# Neural-network predictions for known or invented materials (not calculations)

crystal & space group & method & result \\
\hline
CoF₂O₆Se₂ & P-1, #2 & ML-r²SCAN+rVV10 & hole mass 17.0 m₀ \\
Cs2NiP4PbO14 & P21 & ML-r²SCAN+U & hole mass 12.7 m₀ \\
Li2CdSnSe4 & I-42m & ML-r²SCAN+rVV10 & hole mass 0.92 m₀ \\
Cs₅Fr₇O₆ & Amm2, #38 & ML-r²SCAN+rVV10 & hole mass 2.71 m₀ \\
Rb4ScNp3S8 & R-3m & ML-r²SCAN+rVV10 & hole mass 1.07 m₀ \\
O₈RbSe₂Y & P-3, #147 & ML-r²SCAN & hole mass 8.3 m₀ \\
LaO₆RhTe & P-31c, #163 & ML-r²SCAN+rVV10 & hole mass 5.5 m₀ \\
CsTlSnBr4 & I4mm & ML-r²SCAN+rVV10 & hole mass 0.164 m₀ \\
YHfZrPt2AuSb4 & I212121 & ML-r²SCAN & hole mass 0.57 m₀ \\
BeCdMg₂Se₂Te₂ & Cc, #9 & ML-r²SCAN & hole mass 0.72 m₀ \\
LiBaPuSe3 & Cmcm & ML-r²SCAN+rVV10 & hole mass 1.65 m₀ \\
Br₁₂F₆In₂Pd₃Sn & C2/c, #15 & ML-r²SCAN & hole mass 4.5 m₀ \\
ordered Cd₀.₂Mg₀.₈Se & Pmma, #51 & ML-r²SCAN, averaged at 300 K, over all directions & average hole effective mass 0.94 m₀ \\
ordered Cd₀.₇₅Zn₀.₂₅Br₂ & R-3m, #166 & ML-r²SCAN+rVV10 & hole mass 1.96 m₀ \\
BaNb3Al2VO14 & P42/mnm & ML-r²SCAN & hole mass 2.16 m₀ \\
CrIKO₆ & P2₁/c, #14 & ML-r²SCAN+rVV10 & hole mass 11.8 m₀ \\
BiCrLaO₅ & P2₁/c, #14 & ML-r²SCAN+U & hole mass 6.3 m₀ \\
O₆RuSnSr₂ & P2₁/c, #14 & ML-r²SCAN & hole mass 3.7 m₀ \\
GeP & R-3m, #166 & ML-r²SCAN+rVV10 & hole mass 0.259 m₀ \\
BBa₂FeSe₅ & Pnma, #62 & ML-r²SCAN+rVV10 & hole mass 3.5 m₀ \\
ordered Al₀.₇₅Ga₁.₂₅O₃ & Ia-3d, #230 & ML-r²SCAN & hole mass 6.4 m₀ \\
O₃Sr₂Zn & C2/c, #15 & ML-r²SCAN & hole mass 3.4 m₀ \\
IrO₆ScY₂ & P2₁/c, #14 & ML-r²SCAN & hole mass 2.57 m₀ \\
Rb2PdBr4Cl2 & P-1 & ML-r²SCAN+rVV10 & hole mass 1.77 m₀ \\
K₄P₄O₈N₄H₄·2H₂O & C2/c, #15 & ML-r²SCAN & hole mass 16.0 m₀ \\
In₄S₄Si & Pa-3, #205 & ML-r²SCAN, averaged at 300 K, over all directions & average hole effective mass 1.62 m₀ \\
ordered CsGa₀.₅Al₀.₅Se₂ & C2, #5 & ML-r²SCAN+rVV10 & hole mass 1.77 m₀ \\
TeF6 & C2/m & ML-r²SCAN+rVV10 & hole mass 15.5 m₀ \\
Ag₂CuO₄Si & P1, #1 & ML-r²SCAN & hole mass 4.7 m₀ \\
H₁₄INO₂Pb₈Si & P2₁, #4 & ML-r²SCAN+rVV10 & hole mass 1.11 m₀ \\
B₂O₄V & Cc, #9 & ML-r²SCAN+U & hole mass 17.6 m₀ \\
CeMg₂O₆Pu & P2₁/c, #14 & ML-r²SCAN & hole mass 7.2 m₀ \\